Predictions of a model fitted to DFT for materials that may not exist (not first-principles results):

| crystal | functional | remark | ΔV_th [V] |
|---|---|---|---|
| amorphous SiO2/HfO2 with an oxide layer of 50% Al and 50% Y, at 3.6×10¹⁴ cations/cm² | ML-DFT (r2SCAN) | a learned potential made the glass; this method failed a lab check; the HfO2 is largely crystalline | -0.171 |
| amorphous SiO₂/HfO₂ gate stack with 75% Ag–25% In oxide dipole layer | ML-DFT (r2SCAN) | a learned potential made the glass; this method failed a lab check; the HfO2 is largely crystalline | -0.812 |
| amorphous SiO₂/HfO₂ gate stack with 50% Sc–50% Gd oxide dipole layer | ML-DFT (r2SCAN) | a learned potential made the glass; this method failed a lab check; the HfO2 is largely crystalline | -0.294 |
| amorphous SiO₂/HfO₂ gate stack with 75% Ag–25% Nd oxide dipole layer | ML-DFT (r2SCAN) | a learned potential made the glass; this method failed a lab check; the HfO2 is largely crystalline | -0.888 |
| a-SiO₂/NbO_x/a-HfO₂ | ML-DFT (r2SCAN) | a learned potential made the glass; this method failed a lab check; the HfO2 is largely crystalline | -0.238 |
| amorphous SiO₂/HfO₂ gate stack with 75% Ga–25% Y oxide dipole layer | ML-DFT (r2SCAN) | a learned potential made the glass; this method failed a lab check; the HfO2 is largely crystalline | -0.034 |
| amorphous SiO₂/HfO₂ gate stack with 75% Ti–25% Nd oxide dipole layer | ML-DFT (r2SCAN) | a learned potential made the glass; this method failed a lab check; the HfO2 is largely crystalline | -0.186 |
| amorphous SiO₂/HfO₂ gate stack with 75% Sr–25% Pa oxide dipole layer | ML-DFT (r2SCAN) | a learned potential made the glass; this method failed a lab check; the HfO2 is largely crystalline | -0.856 |
| amorphous SiO₂/HfO₂ gate stack with 75% Nb–25% C oxide dipole layer | ML-DFT (r2SCAN) | a learned potential made the glass; this method failed a lab check; the HfO2 is largely crystalline | -0.290 |
| amorphous SiO₂/HfO₂ gate stack with 75% Sr–25% Ti oxide dipole layer | ML-DFT (r2SCAN) | a learned potential made the glass; this method failed a lab check; the HfO2 is largely crystalline | -0.921 |
| amorphous SiO₂/HfO₂ gate stack with 75% Po–25% Sc oxide dipole layer | ML-DFT (r2SCAN) | a learned potential made the glass; this method failed a lab check; the HfO2 is largely crystalline | -0.777 |
| amorphous SiO2/HfO2 with an oxide layer of 75% Lu and 25% Mg | ML-DFT (r2SCAN) | a learned potential made the glass; this method failed a lab check; the HfO2 is largely crystalline | -0.264 |